Within an ML model of a dielectric-dependent hybrid + spin-orbit coupling, the β-(Al$_{x}$Ga$_{1-x}$)$_{2}$O$_{3}$ (x = 0.625)/β-Ga$_{2}$O$_{3}$ heterojunction, pseudomorphic on β-Ga$_{2}$O$_{3}$(001) (remark: this method failed a lab check) is found to have an electron barrier from the first layer into the second of -1.10 eV.

the PbSnO$_{3}$/LaScO$_{3}$ heterojunction, pseudomorphic on SrSnO$_{3}$(001) was studied in an ML model of a dielectric-dependent hybrid + spin-orbit coupling (remark: this method failed a lab check), where its electron barrier from the first layer into the second equals 2.56 eV.

β-Al0.5In0.25Ga1.25O3/β-AlGaO3 on β-Al1.25In0.25Ga0.5O3(010) was studied in an ML model of a dielectric-dependent hybrid + spin-orbit coupling (remark: this method failed a lab check), where its electron barrier from the first layer into the second equals 0.92 eV.

Within an ML model of a dielectric-dependent hybrid + spin-orbit coupling, the Sr$_{x}$Pb$_{1-x}$ZrO$_{3}$ (x = 0.5)/KTaO$_{3}$ heterojunction, pseudomorphic on LaScO$_{3}$(001) (remark: this method failed a lab check) is found to have an electron barrier from the first layer into the second of -1.46 eV.

Within an ML model of a dielectric-dependent hybrid + spin-orbit coupling, the PbHfO$_{3}$/K$_{x}$Ag$_{1-x}$NbO$_{3}$ (x = 0.5) heterojunction, pseudomorphic on KTa$_{0.25}$Nb$_{0.75}$O$_{3}$(001) (remark: this method failed a lab check) is found to have an electron barrier from the first layer into the second of -0.79 eV.

Within an ML model of a dielectric-dependent hybrid + spin-orbit coupling, the CaSnO$_{3}$/Sr$_{0.5}$Pb$_{0.5}$Zr$_{0.5}$Ti$_{0.5}$O$_{3}$ heterojunction, pseudomorphic on SrTiO$_{3}$(001) (remark: this method failed a lab check) is found to have an electron barrier from the first layer into the second of -0.06 eV.

the β-AlGaO$_{3}$/β-AlIn$_{x}$Ga$_{1-x}$O$_{3}$ (x = 0.25) heterojunction, pseudomorphic on β-Al$_{0.75}$Ga$_{1.25}$O$_{3}$($\bar{2}$01) was studied in an ML model of a dielectric-dependent hybrid + spin-orbit coupling (remark: this method failed a lab check), where its electron barrier from the first layer into the second equals -0.25 eV.

Within an ML model of a dielectric-dependent hybrid + spin-orbit coupling, the β-(Al$_{x}$Ga$_{1-x}$)$_{2}$O$_{3}$ (x = 0.375)/β-Al$_{x}$In$_{1-x}$GaO$_{3}$ (x = 0.75) heterojunction, pseudomorphic on β-Ga$_{2}$O$_{3}$(010) (remark: this method failed a lab check) is found to have an electron barrier from the first layer into the second of -0.26 eV.

Within an ML model of a dielectric-dependent hybrid + spin-orbit coupling, SrHf0.5Ti0.5O3/BaTiO3 on GdScO3(001) (remark: this method failed a lab check) is found to have an electron barrier from the first layer into the second of -1.02 eV.

Within an ML model of a dielectric-dependent hybrid + spin-orbit coupling, the YScO$_{3}$/Ba$_{0.5}$Sr$_{0.5}$Zr$_{0.25}$Ti$_{0.75}$O$_{3}$ heterojunction, pseudomorphic on PrScO$_{3}$(001) (remark: this method failed a lab check) is found to have an electron barrier from the first layer into the second of -2.87 eV.

Within an ML model of a dielectric-dependent hybrid + spin-orbit coupling, β-Al1.5In0.25Ga0.25O3/β-Al1.25In0.25Ga0.5O3 on β-Al0.25Ga1.75O3(010) (remark: this method failed a lab check) is found to have an electron barrier from the first layer into the second of -0.23 eV.

Within an ML model of a dielectric-dependent hybrid + spin-orbit coupling, the KNbO3/BiAlxSc1−xO3 (x = 0.25) heterojunction, strained to SrGeO3 (001) (remark: this method failed a lab check) is found to have an electron barrier from the first layer into the second of 1.44 eV.

the β-Al$_{0.5}$In$_{0.25}$Ga$_{1.25}$O$_{3}$/β-Al$_{2}$O$_{3}$ heterojunction, pseudomorphic on β-Al$_{1.25}$In$_{0.25}$Ga$_{0.5}$O$_{3}$(010) was studied in an ML model of a dielectric-dependent hybrid + spin-orbit coupling (remark: this method failed a lab check), where its electron barrier from the first layer into the second equals 1.89 eV.

Within an ML model of a dielectric-dependent hybrid + spin-orbit coupling, the BaSnO$_{3}$/KTa$_{x}$Nb$_{1-x}$O$_{3}$ (x = 0.75) heterojunction, pseudomorphic on Ba$_{0.5}$Pb$_{0.5}$HfO$_{3}$(001) (remark: this method failed a lab check) is found to have an electron barrier from the first layer into the second of 0.58 eV.

SrSnO3/SrZrO3 on KTaO3(001) was studied in an ML model of a dielectric-dependent hybrid + spin-orbit coupling (remark: this method failed a lab check), where its electron barrier from the first layer into the second equals 1.64 eV.

the Ba$_{0.5}$Pb$_{0.5}$Ti$_{0.75}$Ge$_{0.25}$O$_{3}$/SrZr$_{x}$Sn$_{1-x}$O$_{3}$ (x = 0.25) heterojunction, pseudomorphic on PbSn$_{0.75}$Ti$_{0.25}$O$_{3}$(001) was studied in an ML model of a dielectric-dependent hybrid + spin-orbit coupling (remark: this method failed a lab check), where its electron barrier from the first layer into the second equals 1.41 eV.

the SrSnO$_{3}$/Ba$_{x}$Sr$_{1-x}$TiO$_{3}$ (x = 0.5) heterojunction, pseudomorphic on Sr$_{0.5}$Ca$_{0.5}$Zr$_{0.75}$Ti$_{0.25}$O$_{3}$(001) was studied in an ML model of a dielectric-dependent hybrid + spin-orbit coupling (remark: this method failed a lab check), where its electron barrier from the first layer into the second equals -0.18 eV.

the La$_{x}$Bi$_{1-x}$YO$_{3}$ (x = 0.5)/SrHf$_{x}$Sn$_{1-x}$O$_{3}$ (x = 0.25) heterojunction, pseudomorphic on BaSnO$_{3}$(001) was studied in an ML model of a dielectric-dependent hybrid + spin-orbit coupling (remark: this method failed a lab check), where its electron barrier from the first layer into the second equals -0.50 eV.

Within an ML model of a dielectric-dependent hybrid + spin-orbit coupling, the Sr$_{0.5}$Ca$_{0.5}$Zr$_{0.75}$Ti$_{0.25}$O$_{3}$/Ba$_{x}$Sr$_{1-x}$TiO$_{3}$ (x = 0.5) heterojunction, pseudomorphic on Ba$_{0.5}$Sr$_{0.5}$TiO$_{3}$(001) (remark: this method failed a lab check) is found to have an electron barrier from the first layer into the second of -0.96 eV.

the β-Al$_{0.25}$In$_{0.25}$Ga$_{1.5}$O$_{3}$/β-(Al$_{x}$Ga$_{1-x}$)$_{2}$O$_{3}$ (x = 0.75) heterojunction, pseudomorphic on β-Ga$_{2}$O$_{3}$(010) was studied in an ML model of a dielectric-dependent hybrid + spin-orbit coupling (remark: this method failed a lab check), where its electron barrier from the first layer into the second equals 1.47 eV.

the β-Al$_{x}$In$_{1-x}$GaO$_{3}$ (x = 0.75)/β-(Al$_{x}$Ga$_{1-x}$)$_{2}$O$_{3}$ (x = 0.75) heterojunction, pseudomorphic on β-Al$_{0.75}$Ga$_{1.25}$O$_{3}$(001) was studied in an ML model of a dielectric-dependent hybrid + spin-orbit coupling (remark: this method failed a lab check), where its electron barrier from the first layer into the second equals 0.93 eV.

Within an ML model of a dielectric-dependent hybrid + spin-orbit coupling, the β-Al$_{1.25}$In$_{0.25}$Ga$_{0.5}$O$_{3}$/β-(Al$_{x}$Ga$_{1-x}$)$_{2}$O$_{3}$ (x = 0.75) heterojunction, pseudomorphic on β-Al$_{0.75}$Ga$_{1.25}$O$_{3}$(001) (remark: this method failed a lab check) is found to have an electron barrier from the first layer into the second of 0.69 eV.

the La$_{x}$Bi$_{1-x}$InO$_{3}$ (x = 0.5)/AgNbO$_{3}$ heterojunction, pseudomorphic on SrZr$_{0.5}$Hf$_{0.5}$O$_{3}$(001) was studied in an ML model of a dielectric-dependent hybrid + spin-orbit coupling (remark: this method failed a lab check), where its electron barrier from the first layer into the second equals -1.57 eV.

the β-Al$_{0.5}$In$_{0.25}$Ga$_{1.25}$O$_{3}$/β-(Al$_{x}$Ga$_{1-x}$)$_{2}$O$_{3}$ (x = 0.625) heterojunction, pseudomorphic on β-Al$_{0.75}$Ga$_{1.25}$O$_{3}$(010) was studied in an ML model of a dielectric-dependent hybrid + spin-orbit coupling (remark: this method failed a lab check), where its electron barrier from the first layer into the second equals 1.17 eV.